# Properties predicted by machine learning

ordered Hf0.5Ti0.5O2 (space group P2/c), Mn_{Ti} defect; ML-DD-RSH-CAM (remark: further charges may be stable); charge-state transition level (0/1−) under the CBM 2.54 eV
Lu2Si2O7 (space group C2/m), Ni on Si's site; ML-r2SCAN with HSE06 band edges (remark: further charges may be stable); charge-state transition level (0/1−) under the CBM 4.98 eV
La3CuGeSe7 (space group P6_3), Sb_{Ge} defect; ML-r2SCAN+rVV10 with HSE06 band edges (remark: further charges may be stable); charge-state transition level (0/1−) under the CBM 0.72 eV
BiLaO3 (space group Pna2_1), N_{O} defect; ML-HSE06 (remark: further charges may be stable); charge-state transition level (0/1−) under the CBM 2.71 eV
Ge3Bi4Sb6O24 (space group I-42m), V_{Sb} defect; ML-r2SCAN with HSE06 band edges (remark: further charges may be stable); charge-state transition level (0/1−) under the CBM 2.55 eV
AgAlTe2 (space group I-42d), In on Al's site; ML-DD-RSH-CAM (remark: further charges may be stable); charge-state transition level (0/1−) under the CBM 0.30 eV
ordered ZnGe0.5Si0.5P2 (space group I-4), As_{Si} defect; ML-HSE06 (remark: further charges may be stable); charge-state transition level (0/1−) under the CBM 0.08 eV
Sr3Ti2O7 (space group I4/mmm), substitutional vanadium impurity at the Ti site; ML-r2SCAN with HSE06 band edges (remark: further charges may be stable); charge-state transition level (0/1−) under the CBM 0.69 eV
MgIn4P4Se (space group R3m), P on Se's site; ML-r2SCAN+rVV10 with HSE06 band edges (remark: further charges may be stable); charge-state transition level (0/1−) under the CBM 1.43 eV
YCuO2 (space group P6_3/mmc), H_{i} defect; ML-DD-RSH-CAM (remark: further charges may be stable); charge-state transition level (0/1−) under the CBM 2.13 eV
BaPd2S4 (space group P2_1/m), Ge_{S} defect; ML-DD-RSH-CAM (remark: further charges may be stable); charge-state transition level (0/1−) under the CBM 0.50 eV
LiAl2Zn3Ag7Ge3S16 (space group Cm), S on Ge's site; ML-r2SCAN with HSE06 band edges (remark: further charges may be stable); charge-state transition level (0/1−) under the CBM 0.93 eV
tungsten disulfide (space group P6_3/mmc), Nb_{W} defect; ML-HSE06 (remark: further charges may be stable); charge-state transition level (0/1−) under the CBM 1.52 eV
RbTmO2 (space group R-3m), Zr_{Tm} defect; ML-r2SCAN with HSE06 band edges (remark: further charges may be stable; 4f levels left out); charge-state transition level (0/1−) under the CBM 0.04 eV
Y4Ga2O9 (space group P2_1/c), Y_{i} defect; ML-DD-RSH-CAM (remark: further charges may be stable); charge-state transition level (0/1−) under the CBM 1.10 eV
AlGeO3 (space group P-31m), Cl_{O} defect; ML-HSE06 (remark: further charges may be stable); charge-state transition level (0/1−) under the CBM 1.11 eV